Machine-learning estimates for real and hypothetical materials

ML-r2SCAN+rVV10 gives amorphous (B₂O₃)₀.₄₀₅(Ta₂O₅)₀.₂₄₈(SiO₂)₀.₃₄₇ (remark: a learned potential made the glass) a Young's modulus of 55 GPa.

ML-r2SCAN+rVV10 gives SnS monolayer/1T-TaS₂ a rigid work of separation of 0.38 J m⁻².

ML-DFT-r2SCAN predicts that a crystalline Nb₃TiN₄/HfO₂ gate stack, with 4.5 O/nm² at the interface (remark: a learned potential made the glass) has an unrelaxed work of adhesion of 4.40 J m⁻².

ML-DFT-HSE06 gives potassium strontium oxide (K₂SrO₂) in P1̄ a predicted band gap of 2.99 eV.

an ML model of a dielectric-dependent hybrid with spin–orbit coupling gives β-Al0.25Ga1.75O3/β-Ga2O3 on β-Al1.5In0.5O3(001) (remark: this method failed a lab check) a band offset VBM(β-Al₀.₂₅Ga₁.₇₅O₃) − VBM(β-Ga₂O₃) of 0.00 eV.

ML-DFT-r2SCAN gives bismuth lithium oxide (BiLiO₃) in R3̄c a predicted band gap of 1.06 eV.

ML-DFT-r2SCAN predicts that a PtSn/HfO₂ gate stack, with 4.5 O/nm² at the interface (remark: a learned potential made the glass) has an unrelaxed work of adhesion of 2.53 J m⁻².

ML-DFT-r2SCAN predicts that CNTeOF₅ in Pnma has an electronic contribution to the dielectric constant from r2SCAN of 2.31.

ML-DFT-HSE06 predicts that Dy₂O₂HfP₂ in P3̄m1 has an ion-clamped dielectric constant of 8.4.

ML-RPBE predicts that a (101̄0) slab of Ba-La-Ga compound BaLa₅Ga₃ in P321 has an adsorption energy of atomic chlorine at the GGA-RPBE level of -2.90 eV.

ML-DFT-r2SCAN predicts that a neutral missing Fe atom in iron vanadium oxide (FeVO₄) in P2/c (μ_Fe at the Fe-rich limit) has a formation energy of 7.03 eV.

ML-DFT-r2SCAN predicts that the (10-1) surface of Dy2Mo2C3 in C2/m has an E_vac − E_F of 3.71 eV.